Surrogate-model predictions

{"formula": "3C-SiC", "case": "nearest-neighbour configuration of an interstitial Co atom and a single Cl atom replacing C", "xc": "ML-HSE06", "pair binding energy at total charge +1 [eV]": 0.14}
{"formula": "wurtzite ZnO", "sg": "P63mc", "case": "La on Zn's site next to Si on O's site", "xc": "ML-HSE06", "pair binding energy at total charge +1 [eV]": 0.2}
{"formula": "m-ZrO2", "case": "Si on Zr's site next to interstitial N", "xc": "ML-estimated HSE06", "binding energy (positive if they attract) (between neutral defects) [eV]": 1.18}
{"formula": "α-Al2O3", "case": "vacancy on the Al site next to an O interstitial", "xc": "estimated HSE06", "association energy for v_Al(-1) + O_i(0) → v_Al–O_i(-1) [eV]": 2.64}
{"formula": "zinc-blende GaAs", "case": "first-neighbour pair formed by the Cd_Ga substitutional defect and a single O interstitial", "xc": "ML-predicted HSE06", "binding energy with pair and constituents neutral [eV]": -0.04}
{"formula": "HfZrO4", "sg": "Pc", "case": "Si_Hf substitution beside Se replacing an O atom, an ordered alloy", "xc": "surrogate HSE06", "binding energy of the complex formed via Se_O(0) + Si_Hf(0) → Se_O–Si_Hf(0) [eV]": 1.63}
{"formula": "silicon", "case": "interstitial Cu next to interstitial H", "xc": "estimated HSE06", "energy released by the reaction Cu_i(+1) + H_i(+1) → Cu_i–H_i(+2) [eV]": -0.21}
{"formula": "Ge-I", "case": "complex of a Cl atom at an interstitial site and interstitial Cu", "xc": "ML-estimated HSE06", "binding energy in the neutral charge state [eV]": 0.49}
{"formula": "beta-Ga2O3", "sg": "C2/m", "case": "C_Ga-Zn_Ga pair", "xc": "estimated HSE06", "binding energy (Fermi level at mid-gap) [eV]": 0.74}
{"formula": "hafnon, HfSiO4", "case": "germanium atom occupying a hafnium site beside fluorine in place of one oxygen atom", "xc": "estimated HSE06", "binding energy for F_O(+1) + Ge_Hf(-2) → F_O–Ge_Hf(-1) [eV]": 1.66}
{"formula": "Si2N2O", "sg": "Cmc21", "case": "Ni interstitial directly beside the Li-on-Si substitution", "xc": "ML-HSE06", "energy gain upon Li_Si(-2) + Ni_i(+1) → Li_Si–Ni_i(-1) [eV]": 3.46}
{"formula": "bulk 2H-WSe2", "case": "Re-on-W substitution immediately neighbouring Si occupying one W site", "xc": "estimated HSE06", "binding energy when E_F lies at the valence band's top [eV]": -0.07}
{"formula": "cubic Y2O3", "case": "complex of the Li_i defect and a vacancy left by a missing O atom at nearest-neighbour separation", "xc": "estimated HSE06", "binding energy (positive if they attract) (between neutral defects) [eV]": 0.78}
{"formula": "MgO", "sg": "Fm-3m", "case": "Ga substituting for O directly beside K at a site normally held by Mg", "xc": "ML-estimated HSE06", "binding energy (positive if they attract) (Ga_O(0) + K_Mg(-1) → Ga_O–K_Mg(-1)) [eV]": 0.58}
{"formula": "bulk hexagonal BN", "case": "Si at a site normally held by B and substitutional Ga on the B site side by side", "xc": "estimated HSE06", "binding energy (positive if they attract) (Ga_B(0) + Si_B(+1) → Ga_B–Si_B(+1)) [eV]": 0.15}
{"formula": "monoclinic HfO2", "sg": "P21/c", "case": "first-neighbour pair formed by Br on the O sublattice and a single Ca atom replacing Hf", "xc": "surrogate HSE06", "binding energy of the complex formed via Br_O(0) + Ca_Hf(-2) → Br_O–Ca_Hf(-2) [eV]": 0.79}
{"formula": "cubic Sc2O3", "sg": "Ia-3", "case": "Lu on Sc's site next to interstitial Cr", "xc": "estimated HSE06", "reaction energy gain for Lu_Sc(0) + Cr_i(+3) → Lu_Sc–Cr_i(+3) [eV]": 0.03}
{"formula": "bixbyite In2O3", "case": "Be_In-Mg_In complex", "xc": "ML-predicted HSE06", "energy lowering upon pairing, Be_In(+1) + Mg_In(0) → Be_In–Mg_In(+1) [eV]": 0.92}
{"formula": "C", "sg": "Fd-3m", "case": "Cu_i interstitial beside Sn on the C site", "xc": "surrogate HSE06", "complex binding energy for total charge +1 [eV]": 0.01}
{"formula": "InGaZnO4", "sg": "P2/m", "case": "calcium replacing an indium atom paired with fluorine in place of one oxygen atom, an ordered alloy", "xc": "ML-predicted HSE06", "binding energy of the complex formed via Ca_In(-1) + F_O(+1) → Ca_In–F_O(0) [eV]": 0.64}
{"formula": "hexagonal La2O3", "case": "oxygen vacancy paired with an extra, interstitial cobalt atom", "xc": "estimated HSE06", "binding energy (positive if they attract) (v_O(+2) + Co_i(+3) → v_O–Co_i(+5)) [eV]": -0.57}
{"formula": "quartz (SiO2)", "sg": "P3221", "case": "As on the Si sublattice with Br occupying one O site as its nearest neighbour", "xc": "ML-predicted HSE06", "binding energy of the +2 complex [eV]": -0.93}
{"formula": "wurtzite AlN", "case": "single N vacancy adjacent to N on the Al sublattice", "xc": "ML-estimated HSE06", "binding energy (positive if they attract) (N_Al(-3) + v_N(-1) → N_Al–v_N(-4)) [eV]": 3.35}
{"formula": "cubic InP", "sg": "F-43m", "case": "Li interstitial beside As in place of one P atom", "xc": "ML-predicted HSE06", "neutral-state association energy [eV]": 0.02}